Surrogate-model predictions for real and hypothetical materials (not first-principles results)

At the ML-HSE06 hybrid DFT level, SnNbSe$_{4}$ (space group P6$_{3}$/mmc) shows an estimated band gap of 0.00 eV.
According to ML-r2SCAN meta-GGA, the (010) surface of CaCoNiB2 (space group C2) has an electron work function of 3.23 eV.
At the ML-r²SCAN+rVV10 level, Mg$_{2}$PdSiO$_{6}$ (space group R3) shows a ΔH$_{f}$ of -2.26 eV per atom.
At the ML-r²SCAN, quasi-harmonic to first order level, Ca$_{3}$YZn$_{4}$ (space group P4/mmm) shows an average linear CTE at 300 K (r2SCAN) of 17.8 10⁻⁶/K.
At the ML-r2SCAN meta-GGA level, Lu4CuSc12 (space group Im-3m) shows a plasma frequency ω$_{p}$ of 1.70 eV.
According to ML-r2SCAN meta-GGA, WYNi$_{3}$ (space group Cmcm) has an estimated band gap of 0.00 eV.
At the ML-r2SCAN meta-GGA level, the (001) surface plane of Mg$_{2}$(SO$_{4}$)S (space group Imma) (from the bulk band edges) shows a VBM depth below vacuum of 6.24 eV.
At the ML-r2SCAN meta-GGA level, the (130) surface plane of Ca$_{2}$Pd$_{5}$Bi$_{3}$ (space group Cmc2$_{1}$) shows a surface formation energy of 0.74 J m⁻².
According to ML-r2SCAN meta-GGA, Ti2Mo3Al5 (space group Cm) has a plasma frequency ω$_{p}$ of 2.47 eV.
According to an ML model of a dielectric-dependent hybrid+SOC, SrGeO3/Sr0.5Ca0.5HfO3 on PbHf0.25Ti0.75O3(001) (remark: this method failed a lab check) has a ΔE$_{v}$ (SrGeO$_{3}$ relative to Sr$_{0.5}$Ca$_{0.5}$HfO$_{3}$) of 0.50 eV.
At the ML-r2SCAN meta-GGA level, Ho$_{2}$O$_{2}$Se (space group P-3m1) shows an effective mass of holes of 0.78 mₑ.
At the ML-HSE06 hybrid DFT level, C$_{9}$H$_{13}$N$_{5}$O$_{6}$ (space group P-1) shows an estimated band gap of 3.65 eV.